ML-r²SCAN+rVV10 gives a-Ge35Si8Se57 (remark: a learned potential made the glass) a density (d) of 4.36 g/cc.
ML-r²SCAN+rVV10 predicts that a-Si0.66Zr0.34O1.31N0.46 (remark: a learned potential made the glass) has a density (d) of 3.55 g/cc.